# Machine-learning estimates for real and hypothetical materials

[ML-r²SCAN+rVV10] Pt3Sn(111)/monolayer PtTe2 contact: work per unit area to rigidly separate the interface = 1.41 J m-2
[ML-r²SCAN+rVV10] PtTe/monolayer antimonene contact: work per unit area to rigidly separate the interface = 0.39 J m-2
[ML-r²SCAN+rVV10] monolayer ZrSe3 on Rh(111): work per unit area to rigidly separate the interface = 2.16 J m-2
[ML-r²SCAN+rVV10] As(0001)/monolayer PtS2 contact: work per unit area to rigidly separate the interface = 0.28 J m-2
[ML-r²SCAN+rVV10] monolayer SnSe on As(01-12): work per unit area to rigidly separate the interface = 0.44 J m-2
[ML-r²SCAN+rVV10] Mo(110)/monolayer PdSe2 contact: work per unit area to rigidly separate the interface = 4.63 J m-2
[ML-r²SCAN+rVV10] TaSe2/monolayer GeS contact: work per unit area to rigidly separate the interface = 0.33 J m-2
[ML-r²SCAN+rVV10] Cr(110)/monolayer SnS contact: work per unit area to rigidly separate the interface = 4.24 J m-2